Machine-learning estimates, not calculations

ML-HSE06 run on HfO2 in Pca21, Be migration by the vacancy mechanism, polar orthorhombic, on Hf's site, paired with a vacancy of Hf, charge -6 finished: energy barrier for diffusion (excluding formation) = 1.94 eV